Q: What does ML-r²SCAN+rVV10 give for amorphous Al63Ti32Hf5 oxide (remark: a learned potential made the glass)?
A: The mass density is 3.87 g/cc.